Machine-learning estimates, not calculations

Q: What does ML-predicted r2SCAN+rVV10 give for P6/mmm HfB2(0001) on P63/mmc AuSn(0001)?
A: The interfacial work of separation is 3.4 J/m^2.

Task: estimate the ML-predicted r2SCAN+rVV10 result for Si-terminated A15-type V3Si(111) covered by Ce(001) (remark: this method has passed no lab check, and failed one on pairs that react).
Answer: interfacial work of separation 3.2 J/m^2

Task: estimate the ML-predicted r2SCAN+rVV10 result for Cmcm Ta3N5(110) on Pnma CaMnO3(010).
Answer: interfacial work of separation 2.1 J/m^2

Task: estimate the ML-predicted r2SCAN+rVV10 result for MnP-type NiGe(111) covered by NiAl(110) (remark: this method has passed no lab check, and failed one on pairs that react).
Answer: interfacial work of separation 2.6 J/m^2

Q: What does ML-predicted r2SCAN+rVV10 give for tetragonal BaCu2O2(100)/cubic Rb2Se(111)?
A: The interfacial work of separation is 0.6 J/m^2.

Task: estimate the ML-predicted r2SCAN+rVV10 result for orthorhombic IrGe(011)/cubic LuRh2(100).
Answer: interfacial work of separation 3.2 J/m^2

Q: What does ML-predicted r2SCAN+rVV10 give for tetragonal BaTiO3(100)/PbFCl-type LaSF(101)?
A: The interfacial work of separation is 1.2 J/m^2.

Task: estimate the ML-predicted r2SCAN+rVV10 result for cubic ZrMo2(100)/cubic TlBr(100) (remark: this method failed a lab check: work of separation).
Answer: interfacial work of separation 1.5 J/m^2

Q: What does ML-predicted r2SCAN+rVV10 give for Fm-3m ErSb(100) on P4mm BaTiO3(110) (remark: this method failed a lab check: work of separation)?
A: The interfacial work of separation is 1.1 J/m^2.

Task: estimate the ML-predicted r2SCAN+rVV10 result for Fm-3m YSe(100) on Fd-3m LaRu2(100).
Answer: interfacial work of separation 1.8 J/m^2

Task: estimate the ML-predicted r2SCAN+rVV10 result for B27-TiB(001)/cubic Ir3Ge7(100).
Answer: interfacial work of separation 3.4 J/m^2

Q: What does ML-predicted r2SCAN+rVV10 give for orthorhombic Na3AgO2(001)/scheelite CaWO4(001)?
A: The interfacial work of separation is 0.6 J/m^2.

Q: What does ML-predicted r2SCAN+rVV10 give for hexagonal AuSn(10-11)/tetragonal TeO2(101) (remark: this method failed a lab check: work of separation)?
A: The interfacial work of separation is 0.6 J/m^2.

Q: What does ML-predicted r2SCAN+rVV10 give for Fm-3m TaN(100) on Pnma PbCl2(100) (remark: this method failed a lab check: work of separation)?
A: The interfacial work of separation is 1.3 J/m^2.

Task: estimate the ML-predicted r2SCAN+rVV10 result for B-terminated aluminium diboride-type ZrB2(0001) covered by Ir(111) (remark: this method has passed no lab check, and failed one on pairs that react).
Answer: interfacial work of separation 5 J/m^2

Task: estimate the ML-predicted r2SCAN+rVV10 result for tetragonal NbPd3(101)/trigonal Ta2C(10-10).
Answer: interfacial work of separation 5.4 J/m^2